{"compound": "Li2Ti2VN5", "space_group": "P21/c", "method": "ML-r2SCANh", "low-frequency dielectric constant": 107}
{"compound": "Hf4O5N2", "space_group": "I4cm", "method": "ML-DFT (r2SCAN)", "estimated Eg [eV]": 3.38}
{"compound": "monolayer TiS3 on Cu3Au(111)", "method": "ML-r2SCAN+rVV10", "unrelaxed interfacial cleavage energy [J m⁻²]": 1.04}
{"compound": "Ca₂BaTe₃", "space_group": "P-3m1, no. 164", "method": "ML-r2SCAN+rVV10", "K0 [GPa]": 37.9}